Surrogate-model predictions

Within ML-HSE06 hybrid DFT, a C interstitial next to N-site As in hexagonal GaN is found to have a binding energy (isolated defects minus complex) for neutral pair from neutral constituents of 0.3 eV.